Predictions of a model fitted to DFT for known or invented materials

Compound  Symmetry  Method  Result
Mo2Ni5Pd5  C2/m  ML-r2SCAN  plasma frequency 2.70 eV
Y2Ga11Sn2Au2  Cmcm  ML-r2SCAN  plasma frequency 4.22 eV
Mg8TiAl20Mo3  I4/mmm  ML-r2SCAN  plasma frequency 3.05 eV
Hf2TiVTe4N10  P3m1  ML-r²SCAN, from the Fermi surface  mean plasma frequency 1.43 eV
Gd6Nb8ZnSi8  Immm  ML-r2SCAN  plasma frequency 2.36 eV
GdNiSi2  C2  ML-r2SCAN  plasma frequency 3.16 eV
Sr3TaIn2CoSi4  Cmcm  ML-r2SCAN  plasma frequency 2.26 eV
Y4Rh3Pt9  P-42m  ML-r2SCAN  plasma frequency 3.34 eV
LaCoZn2  P-62m  ML-r2SCAN  plasma frequency 2.79 eV
PtAg4Au5  P4/n  ML-r2SCAN  plasma frequency 6.88 eV
TiPtCuZn  F-43m  ML-r2SCAN  plasma frequency 3.98 eV
Ba2MgIn3  P-3m1  ML-r2SCAN  plasma frequency 3.22 eV
ThC (thorium monocarbide)  P-6m2  ML-r²SCAN, from the Fermi surface  mean plasma frequency 3.49 eV
Ni2BiAu4S4  P-31m  ML-r²SCAN+rVV10  plasma frequency 2.53 eV
Zr2ZnO  P6_3/mmc  ML-r2SCAN  plasma frequency 3.21 eV
HfVZn6Co6Ir  Fmm2  ML-r2SCAN  plasma frequency 2.38 eV